# Learned estimates of DFT results for real and hypothetical materials (not calculations)

compound	method	remark	hole barrier [eV]
Im-3m V (100) contact on Fm-3m K2S (111), lattice match 3	ML-r2SCAN+rVV10 with HSE06 band edges	this method failed a lab check	3.4
I4/mmm TiAl3 (001) contact on C2/m Ga4GeO8 (20-1)	ML-r2SCAN+rVV10 with HSE06 band edges	this method failed a lab check	4.0
P4/mmm MnIr (110) contact on I-42d CdGeAs2 (110)	ML-r2SCAN+rVV10 with HSE06 band edges	this method failed a lab check	0.6
P6_3/mmc Pt2Si3 (10-10) contact on I-42m Cu2ZnGeS4 (001)	ML-r2SCAN+rVV10 with HSE06 band edges	this method failed a lab check	0.9